ML estimates for materials that may not exist.

Calculations on a-Ge21Sb10Se31Te38 with ML-r²SCAN+D3 (remark: a learned potential made the glass) yield a predicted bandgap energy with band tails omitted of 1.19 eV.
Calculations on amorphous Al52Si48 oxynitride with 18% N with ML-HSE06 (remark: a learned potential made the glass) yield a predicted bandgap with tail states of 4.63 eV.
Calculations on a-Ge18Sb4Se78 with ML-r²SCAN+D3 (remark: a learned potential made the glass) yield a predicted bandgap energy with band tails omitted of 1.68 eV.
With ML-r²SCAN+D3, we obtain for a-As4Ge6Si5Te85 (remark: a learned potential made the glass) a predicted bandgap energy with band tails omitted of 0.93 eV.
Calculations on a-Sb16Si7Te77 with ML-HSE06 (remark: a learned potential made the glass) yield a predicted bandgap energy with band tails omitted of 1.22 eV.
Calculations on a-Si0.86Mg0.14O1.86 with ML-r²SCAN (remark: a learned potential made the glass) yield a predicted bandgap with tail states of 4.68 eV.
Calculations on a-Si0.48Sr0.28La0.16Ta0.08O1.68 with ML-HSE06 (remark: a learned potential made the glass) yield a predicted bandgap with tail states of 5.48 eV.
Calculations on amorphous La69Al23Ti5As3 oxide with ML-HSE06 (remark: a learned potential made the glass) yield a predicted bandgap with tail states of 4.93 eV.
Calculations on a-Sb8Se68Te24 with ML-r²SCAN+D3 (remark: a learned potential made the glass) yield a predicted bandgap energy with band tails omitted of 1.08 eV.
With ML-HSE06, we obtain for a-Al0.58Si0.22Ta0.2OxNy (N/(N+O) = 0.21) (remark: a learned potential made the glass) a predicted bandgap with tail states of 3.97 eV.
With ML-r²SCAN, we obtain for a-Si0.68Zn0.32OxNy (N/(N+O) = 0.27) (remark: a learned potential made the glass) a predicted bandgap with tail states of 2.92 eV.
With ML-r²SCAN, we obtain for a-Si0.74Al0.14Y0.12OxNy (N/(N+O) = 0.11) (remark: a learned potential made the glass) a predicted bandgap with tail states of 4.03 eV.
With ML-r²SCAN, we obtain for a-Mg0.52Al0.35Te0.13O1.305 (remark: a learned potential made the glass) a predicted bandgap with tail states of 3.35 eV.
Calculations on amorphous Si61Mg23Ti16 oxynitride with 24% N with ML-HSE06 (remark: a learned potential made the glass) yield a predicted bandgap with tail states of 3.36 eV.
With ML-r²SCAN, we obtain for a-Si0.61Al0.27Y0.12O1.805 (remark: a learned potential made the glass) a predicted bandgap with tail states of 4.68 eV.
Calculations on a-As4Ge19S63Se14 with ML-r²SCAN+D3 (remark: a learned potential made the glass) yield a predicted bandgap energy with band tails omitted of 2.26 eV.
Calculations on a-As30Se40Si11Te19 with ML-r²SCAN+D3 (remark: a learned potential made the glass) yield a predicted bandgap energy with band tails omitted of 1.54 eV.
With ML-HSE06, we obtain for amorphous Ge30Si18Se41Te11 (remark: a learned potential made the glass) a predicted bandgap energy with band tails omitted of 1.88 eV.
Calculations on a-Mg0.42Al0.27Si0.23Ti0.08OxNy (N/(N+O) = 0.28) with ML-HSE06 (remark: a learned potential made the glass) yield a predicted bandgap with tail states of 3.76 eV.
With ML-r²SCAN, we obtain for a-Al0.52Ga0.48OxNy (N/(N+O) = 0.22) (remark: a learned potential made the glass) a predicted bandgap with tail states of 2.80 eV.
With ML-r²SCAN, we obtain for a-Al0.53Sr0.25Ti0.13Ta0.09O1.53 (remark: a learned potential made the glass) a predicted bandgap with tail states of 3.68 eV.
With ML-r²SCAN, we obtain for amorphous Ta60Si40 oxynitride with 34% N (remark: a learned potential made the glass) a predicted bandgap with tail states of 2.42 eV.
With ML-HSE06, we obtain for a-Mg0.79Ga0.13Al0.08O1.105 (remark: a learned potential made the glass) a predicted bandgap with tail states of 4.29 eV.
Calculations on a-Ge10S59Sb7Te24 with ML-r²SCAN+D3 (remark: a learned potential made the glass) yield a predicted bandgap energy with band tails omitted of 1.43 eV.